Estimated by a model fitted to DFT

With ML-estimated r2SCAN+rVV10, we obtain for tetragonal RuO2(110)/hexagonal CoSn(0001) a W_sep of 2.4 J m-2.

Calculations on Fd-3m HfMo2(111) on P-3m1 CaO2H2(0001) with ML-estimated r2SCAN+rVV10 (remark: this method failed a lab check: work of separation) yield a W_sep of 1.4 J m-2.

With ML-estimated r2SCAN+rVV10, we obtain for cubic HfB12(111)/orthorhombic W2C(010) a W_sep of 5.5 J m-2.

Calculations on monoclinic Pt5Se4(001)/cubic CoSb3(110) with ML-estimated r2SCAN+rVV10 (remark: this method failed a lab check: work of separation) yield a W_sep of 1.5 J m-2.

With ML-estimated r2SCAN+rVV10, we obtain for orthorhombic HfSi2(010)/hexagonal CdSe(11-20) (remark: this method failed a lab check: work of separation) a W_sep of 1.5 J m-2.

With ML-estimated r2SCAN+rVV10, we obtain for Im-3m Fe(110) on C2/m NbTe2(20-1) a W_sep of 1.7 J m-2.

With ML-estimated r2SCAN+rVV10, we obtain for Pnma SrNbO3(101) on Fm-3m Ca(110) a W_sep of 1.8 J m-2.

Calculations on cubic Co2MnGa(110)/monoclinic Ta2Se3(10-1) with ML-estimated r2SCAN+rVV10 yield a W_sep of 1.3 J m-2.

With ML-estimated r2SCAN+rVV10, we obtain for orthorhombic Cu3Al(021)/rhombohedral B6As(01-12) (remark: this method failed a lab check: work of separation) a W_sep of 2.7 J m-2.

With ML-estimated r2SCAN+rVV10, we obtain for tetragonal ZrS(001)/cubic AuZn(100) a W_sep of 1 J m-2.

With ML-estimated r2SCAN+rVV10, we obtain for P63/mmc PdTe(10-10) on Cmcm Hf3AlN(001) a W_sep of 2.5 J m-2.

Calculations on orthorhombic AlGaN2(110) [wurtzite (10-10)]/orthorhombic BaCO3(001) with ML-estimated r2SCAN+rVV10 yield a W_sep of 1.3 J m-2.

Calculations on hexagonal TiSe(10-10)/tetragonal CaGeN2(001) with ML-estimated r2SCAN+rVV10 (remark: this method failed a lab check: work of separation) yield a W_sep of 1.6 J m-2.

With ML-estimated r2SCAN+rVV10, we obtain for orthorhombic Ni2Ge(001)/cubic Al(111) a W_sep of 3.9 J m-2.

With ML-estimated r2SCAN+rVV10, we obtain for tetragonal PtS(100)/trigonal Nd2O2Se(0001) a W_sep of 1.2 J m-2.

With ML-estimated r2SCAN+rVV10, we obtain for triclinic Nb2Se9(001)/orthorhombic CaZrO3(010) a W_sep of 0.6 J m-2.

With ML-estimated r2SCAN+rVV10, we obtain for cubic PbSe(111)/cubic Ar(110) a W_sep of 0.1 J m-2.

Calculations on rhombohedral RbErS2(10-11)/cubic K2O(111) with ML-estimated r2SCAN+rVV10 yield a W_sep of 0.5 J m-2.

Calculations on cubic Ag(111)/tetragonal Mg2NF(101) with ML-estimated r2SCAN+rVV10 (remark: this method failed a lab check: work of separation) yield a W_sep of 0.8 J m-2.

With ML-estimated r2SCAN+rVV10, we obtain for tetragonal NbTe4(100)/cubic BAs(100) (remark: this method failed a lab check: work of separation) a W_sep of 0.8 J m-2.

With ML-estimated r2SCAN+rVV10, we obtain for hexagonal Mg(0001)/cubic InAs(100) (remark: this method failed a lab check: work of separation) a W_sep of 1.4 J m-2.

With ML-estimated r2SCAN+rVV10, we obtain for Ibam SiS2(010) on Fd-3m Si(110) a W_sep of 0.2 J m-2.

Calculations on cubic YIr2(100)/cubic Mo(100) with ML-estimated r2SCAN+rVV10 yield a W_sep of 4.5 J m-2.

With ML-estimated r2SCAN+rVV10, we obtain for hexagonal LaGa2(10-12)/monoclinic MoO2(100) a W_sep of 1.9 J m-2.